crystal, symmetry, system, method, work function Φ [eV]
Al8Cu5Ni4Pd15, "P4/mmm, #123", (001) surface, ML-DFT (r2SCAN), 4.6